Approximate values: calculated results with some random noise added.

Question: For GeBi₂Te₄/BiTeCl bilayer (remark: unreliable, as it has next to no gap; this method failed a lab check: barrier for holes), what is the band offset VBM(bottom layer) − VBM(top layer) in approximate r2SCAN+rVV10 with HSE06 band edges? Answer: about -1.35 eV.
Property: pairing energy (energy released on pairing) for Ca_Al× + Hf_Al• -> (Ca_Al-Hf_Al)•; system: the complex formed by Al-site Hf and Al-site Ca (HfAl–CaAl) in w-AlN; approximate hybrid DFT (HSE06) value: about 0.0 eV.
This section concerns N substituting for Ge or Si at the Si₀.₅Ge₀.₅/Si(110) heterointerface (at a coverage of 1.19 × 10¹⁴ atoms cm⁻²) (remark: another sort of site lies lower; the alloy is an ordered stand-in), whose band offset shift (Si₀.₅Ge₀.₅ − Si) in approximate hybrid DFT (HSE06) is about -0.02 eV.
What does approximate hybrid DFT (HSE06) give for the pairing energy (energy released on pairing) for neutral pair from neutral constituents of the complex formed by an O interstitial defect and Si-site B (Oᵢ–B_Si) in 4H-CSi (P6₃mc, hexagonal) (remark: B_Si–O_i can rearrange into a lower defect)? about 1.35 eV.
